Properties predicted by machine learning for possibly hypothetical materials.

## BeCu₂In₂ (103) surface in I4/mmm
an ML model of the study of adsorption in HSE06 (starting from r2SCAN's structures) results
adsorption energy of H by HSE06: -0.1 eV

## Mg₂B (211) surface in I4/mcm
ML-RPBE results
adsorption energy of S by RPBE: -2.2 eV

## TiInO₂N (132) surface in Cmm2
ML-r2SCAN results
adsorption energy of H by r2SCAN: -0.8 eV

## PtZn₁₄V (001) surface in Cm
ML-r2SCAN results
adsorption energy of H by r2SCAN: 0.0 eV

## V₃AlO₉ (001) surface in P-1
an ML model of the study of adsorption in HSE06 (starting from r2SCAN's structures) results
adsorption energy of OH by HSE06: 1.8 eV

## Au₃Lu₃Sb₄ (11-20) surface in R3m
ML-r2SCAN results
adsorption energy of OOH by r2SCAN: 1.9 eV

## Th₂Pt₃ (0001) surface in P6₃/mmc
an ML model of the study of adsorption in HSE06+D4 (starting from r2SCAN's structures) results
adsorption energy of CO by HSE06+D4: -1.3 eV

## MgBeO2 in Pna21, (013) surface
ML-RPBE results
adsorption energy of O by RPBE: 1.9 eV

## FeSi in Pm-3m, (110) surface
an ML model of the study of adsorption in HSE06 (starting from r2SCAN's structures) results
adsorption energy of CO by HSE06: -1.8 eV

## Th₄N₃ (20-1) surface in C2/m
ML-RPBE results
adsorption energy of OH by RPBE: -2.2 eV

## Nb₂GeSb₄SeS₄ (01-18) surface in R3m
ML-RPBE results
adsorption energy of N by RPBE: 0.7 eV

## MnBrB₂O₆ (01-12) surface in R-3
an ML model of the study of adsorption in HSE06+D4 (starting from r2SCAN's structures) results
adsorption energy of CO by HSE06+D4: -0.7 eV

## Al₃Pt₂Ca (10-10) surface in P6/mmm
ML-r2SCAN results
adsorption energy of CO by r2SCAN: -1.2 eV

## Rh₃MoN (111) surface in Fdd2
ML-r2SCAN results
adsorption energy of F by r2SCAN: -1.1 eV

## Al₅Ta (10-10) surface in P6₃22
ML-r2SCAN results
adsorption energy of H by r2SCAN: -0.5 eV

## YIr2Ge2 in I4/mmm, (112) surface
an ML model of the study of adsorption in HSE06 (starting from r2SCAN's structures) results
adsorption energy of S by HSE06: -1.6 eV

## Al₁₄Th₆Y₂KSe₂ (0001) surface in R-3m
ML-RPBE results
adsorption energy of O by RPBE: -1.3 eV

## Sn₅MnLa₂Na₄ (120) surface in Amm2
ML-RPBE results
adsorption energy of CH3 by RPBE: 0.6 eV

## C18H14ClNO3 in P21, (11-1) surface
an ML model of the study of adsorption in HSE06 (starting from r2SCAN's structures) results
adsorption energy of NH3 by HSE06: -0.7 eV

## V₁₃O₃₁ (10-10) surface in P-6
an ML model of the study of adsorption in HSE06 (starting from r2SCAN's structures) results
adsorption energy of CO by HSE06: -0.6 eV

## Mg₂P (111) surface in Fm-3m
ML-RPBE results
adsorption energy of H by RPBE: 0.0 eV

## Ni5Au4 in I4/mmm, (110) surface
ML-RPBE results
adsorption energy of H by RPBE: -0.3 eV

## Ga₁₀Hf₁₁ (301) surface in I4/mmm
an ML model of the study of adsorption in HSE06 (starting from r2SCAN's structures) results
adsorption energy of H by HSE06: -1.4 eV

## NiBa₃O₅ (112) surface in I4/mcm
ML-RPBE results
adsorption energy of C by RPBE: 3.0 eV